Machine-learning estimates, not calculations

| Crystal | Case | Theory | Binding energy for Al_Hf(0) + Sr_Hf(0) → Al_Hf–Sr_Hf(0) [eV] |
|---|---|---|---|
| monoclinic HfO2 | Sr at a site normally held by Hf directly beside Al on the Hf sublattice | surrogate HSE06 | 1.73 |